# Surrogate-model predictions for materials that may not exist (not calculations)

According to ML-r²SCAN, CaGa₂Rh₄Sc in P-3m1, No. 164 has an interband ε2 averaged over 800–2500 nm of 35.3.
At the ML-r²SCAN level, CGe₂Mo₂Y in P4/mmm, No. 123 shows an interband ε2 averaged over 800–2500 nm of 28.8.
At the ML-r²SCAN level, LaNRu₂Sb in Cmcm, No. 63 shows an interband ε2 averaged over 800–2500 nm of 31.2.
According to ML-r²SCAN, MoRhTi₂ in P4/mmm, No. 123 has an interband ε2 averaged over 800–2500 nm of 50.0.
According to ML-r²SCAN, AuGa₂La₈ in C2/m, No. 12 has an interband ε2 averaged over 800–2500 nm of 52.0.
According to ML-r²SCAN, MnNi₁₅Zn₄ in P4/mmm, No. 123 has an interband ε2 averaged over 800–2500 nm of 49.9.
According to ML-r2SCAN+rVV10, In₂La₆NO in Fm-3m, No. 225 has an interband ε2 averaged over 800–2500 nm of 25.5.
According to ML-r2SCAN+rVV10, BaMn3Mo3Se6 in P-6 has an interband ε2 averaged over 800–2500 nm of 2.6.
According to ML-r²SCAN, Cr₂GaRh₉ in C2/m, No. 12 has an interband ε2 averaged over 800–2500 nm of 87.1.
At the ML-r²SCAN level, V₂YZn₃ in Cmcm, No. 63 shows an interband ε2 averaged over 800–2500 nm of 33.6.
According to ML-r²SCAN, Bi₃Mn₁₂V in R3m, No. 160 has an interband ε2 averaged over 800–2500 nm of 34.7.
At the ML-r2SCAN+rVV10 level, As₂Ba₄Rh in Cmcm, No. 63 shows an interband ε2 averaged over 800–2500 nm of 5.2.
According to ML-r²SCAN, IrPt₂ in C2/m, No. 12 has an interband ε2 averaged over 800–2500 nm of 90.1.
At the ML-r²SCAN level, Au₃InPd₄ in I4/mmm, No. 139 shows an interband ε2 averaged over 800–2500 nm of 40.0.
According to ML-r²SCAN, CuNi₂Pt in P4/nmm, No. 129 has an interband ε2 averaged over 800–2500 nm of 49.7.
At the ML-r2SCAN+U level, MnO₆SbSr in P312, No. 149 shows an interband ε2 averaged over 800–2500 nm of 4.4.
According to ML-r²SCAN, BaGeIn₅Sn₅ in C2/m, No. 12 has an interband ε2 averaged over 800–2500 nm of 79.3.
At the ML-r2SCAN+rVV10 level, palladium(II) selenide (PdSe) in Pmmm, No. 47 shows an interband ε2 averaged over 800–2500 nm of 15.9.
According to ML-r2SCAN+rVV10, Y3Sc15TiS14 in Cc has an interband ε2 averaged over 800–2500 nm of 34.6.
According to ML-r²SCAN, Ca₂Sr₂Zn₃ in R-3m, No. 166 has an interband ε2 averaged over 800–2500 nm of 36.9.
According to ML-r2SCAN+rVV10, Ag3As2 in P3 has an interband ε2 averaged over 800–2500 nm of 28.7.
According to ML-r²SCAN, BaPd4Sn4 in I4/m has an interband ε2 averaged over 800–2500 nm of 26.6.
At the ML-r²SCAN level, Co₄Ge₅K₃Zr₂ in I4/mmm, No. 139 shows an interband ε2 averaged over 800–2500 nm of 16.9.
According to ML-r²SCAN, AgGa₄La₂Zn₃ in P-4m2, No. 115 has an interband ε2 averaged over 800–2500 nm of 29.7.
According to ML-r²SCAN, CaNi₅Sn in P4/mmm, No. 123 has an interband ε2 averaged over 800–2500 nm of 46.0.
At the ML-r²SCAN level, Al₄AuIrY in P4/mmm, No. 123 shows an interband ε2 averaged over 800–2500 nm of 23.8.
At the ML-r²SCAN level, CuGe₂Pd₈ in Immm, No. 71 shows an interband ε2 averaged over 800–2500 nm of 46.8.
At the ML-r²SCAN level, BeBi₂MgTh in Im-3m, No. 229 shows an interband ε2 averaged over 800–2500 nm of 17.9.
At the ML-r²SCAN level, Pt₇Rh₅ in C2/m, No. 12 shows an interband ε2 averaged over 800–2500 nm of 71.5.
According to ML-r²SCAN, AuB₂Sc₂ in Cmmm, No. 65 has an interband ε2 averaged over 800–2500 nm of 17.7.
According to ML-r²SCAN, AlInMg₂Ni₂Zr₂ in P-4m2, No. 115 has an interband ε2 averaged over 800–2500 nm of 31.2.
At the ML-r²SCAN level, Mn2MgSc in Pbcn shows an interband ε2 averaged over 800–2500 nm of 38.7.